Estimated by a model fitted to DFT

film of rhombohedral Ni3Se2 (10-11) on hexagonal MoC (10-11) by estimated r2SCAN+rVV10 => work of separation 2.31 J/m²
film of marcasite-type CuSe2 (010) on NaCl-type ThGe (100) by estimated r2SCAN+rVV10 => work of separation 1.61 J/m²
Fm-3m Ir(100) on I4/mmm Ba4Sb2O(101) by estimated r2SCAN+rVV10 (remark: this method failed a lab check: work of separation) => work of separation 2.23 J/m²
film of fcc Pd (110) on hexagonal ZnS (0001)B by estimated r2SCAN+rVV10 (remark: this method failed a lab check: work of separation) => work of separation 1.69 J/m²
film of cubic Mo3Si (100) on rock-salt SrPo (100) by estimated r2SCAN+rVV10 (remark: this method failed a lab check: work of separation) => work of separation 1.69 J/m²
LaGaO3 (120) (orthorhombic perovskite type)–Rh (111) interface by estimated r2SCAN+rVV10 (remark: this method failed a lab check: a work of adhesion's change between two substrates) => work of separation 1.74 J/m²
film of orthorhombic CsCuO (100) on cubic SrF2 (111) by estimated r2SCAN+rVV10 => work of separation 0.39 J/m²
P63/mmc PdTe(0001) on R-3m KDyS2(0001) by estimated r2SCAN+rVV10 (remark: this method failed a lab check: work of separation) => work of separation 0.43 J/m²
film of tetragonal W2B (211) on cubic MgAu (110) by estimated r2SCAN+rVV10 => work of separation 2.84 J/m²
P42/mmc PtS(112) on I4/mmm Ba4As2O(001) by estimated r2SCAN+rVV10 => work of separation 1.76 J/m²
Bi(0001) on NbN(001) (rock salt structure) by estimated r2SCAN+rVV10 (remark: this method has passed no lab check, and failed one on pairs that react) => work of separation 0.86 J/m²
Fm-3m ScSe(100) on Amm2 KNbO3(100) by estimated r2SCAN+rVV10 (remark: this method failed a lab check: work of separation) => work of separation 0.69 J/m²
film of cubic NbC (100) on rutile CoF2 (110) by estimated r2SCAN+rVV10 (remark: this method failed a lab check: work of separation) => work of separation 1.32 J/m²
film of tetragonal MnIr (112) on cubic MgAu (110) by estimated r2SCAN+rVV10 => work of separation 2.96 J/m²
film of cubic ZrMo2 (100) on fcc Pd (110) by estimated r2SCAN+rVV10 => work of separation 5.38 J/m²
I4/mmm Tb2O2Te(101) on P42/mnm TiO2(110) by estimated r2SCAN+rVV10 => work of separation 1.24 J/m²
film of β-Ta2N (10-10) on hcp Er (10-10) by estimated r2SCAN+rVV10 => work of separation 3.52 J/m²
MgB-terminated MgB2 (10−14) (aluminium diboride type)–Sr (001) interface by estimated r2SCAN+rVV10 (remark: this method has passed no lab check, and failed one on pairs that react) => work of separation 1.57 J/m²
film of fcc Pt (111) on cubic Co2MnSi (111) by estimated r2SCAN+rVV10 => work of separation 4.84 J/m²
film of L12 HfIr3 (100) on cubic GaP (110) by estimated r2SCAN+rVV10 (remark: this method failed a lab check: work of separation) => work of separation 4.16 J/m²
film of cubic Nb3Pt (111) on tetragonal Co2B (110) by estimated r2SCAN+rVV10 => work of separation 5.85 J/m²
P6/mmm TaB2(10-12) on P41212 Ti5Si4(001) by estimated r2SCAN+rVV10 => work of separation 4.03 J/m²
film of hexagonal Sr (10-10) on tetragonal Ta2Ni (110) by estimated r2SCAN+rVV10 => work of separation 2.28 J/m²
film of hexagonal AuSn (0001) on tetragonal MoSi2 (110) by estimated r2SCAN+rVV10 => work of separation 2.34 J/m²